Estimated by a model fitted to DFT

When P21 Te2O5(001) on R-3 MgPdF6(01-12) is calculated with estimated r²SCAN+rVV10, the work of separation is 1 J/m². We ran estimated r²SCAN+rVV10 on NbAu2(11-20) grown on Fe2B(211) and found that its work of separation is 3.9 J/m². When TiSi(210) grown on MgCN2(01-12) is calculated with estimated r²SCAN+rVV10 (remark: this method failed a lab check: work of separation), the work of separation is 0.5 J/m². When LaCuO3(01-12) grown on CrO2(101) is calculated with estimated r²SCAN+rVV10, the work of separation is 3.5 J/m². We ran estimated r²SCAN+rVV10 on P63mc BeO(10-10) on Pnnm CaBr2(010) and found that its work of separation is 0.7 J/m². We ran estimated r²SCAN+rVV10 on Al(111) grown on Zr5Al3C(0001) and found that its work of separation is 2.9 J/m². When Pm-3m TiIr3(100) on P63/mmc Os(10-10) is calculated with estimated r²SCAN+rVV10, the work of separation is 5.9 J/m². We ran estimated r²SCAN+rVV10 on Cmcm V2B3(010) on Cmcm ZrGe2(010) and found that its work of separation is 4.1 J/m². When P213 PdGa(100) on F-43m GaAs(100) is calculated with estimated r²SCAN+rVV10 (remark: this method failed a lab check: work of separation), the work of separation is 1.4 J/m². We ran estimated r²SCAN+rVV10 on the Na(110)/B-ended MgB2(0001) interface (remark: this method has passed no lab check, and failed one on pairs that react) and found that its work of separation is 2.2 J/m². When LaSe(100) grown on CaTi2O4(001) is calculated with estimated r²SCAN+rVV10, the work of separation is 1.1 J/m². We ran estimated r²SCAN+rVV10 on Pd4Se(110) grown on PtSi(101) and found that its work of separation is 3.7 J/m². We ran estimated r²SCAN+rVV10 on ZrGe(110) grown on InGaN2(010) [wurtzite (10-10)] (remark: this method failed a lab check: work of separation) and found that its work of separation is 2.2 J/m². We ran estimated r²SCAN+rVV10 on LiPd(10-10) grown on Rb2SnCl6(110) (remark: this method failed a lab check: work of separation) and found that its work of separation is 1.3 J/m². When Pm-3m NbIr3(110) on Cmcm Sr3Sn2O7(100) is calculated with estimated r²SCAN+rVV10 (remark: this method failed a lab check: work of separation), the work of separation is 1.4 J/m². We ran estimated r²SCAN+rVV10 on I4/mmm MoSi2(110) on P63/mmc TaS2(0001) and found that its work of separation is 1.4 J/m².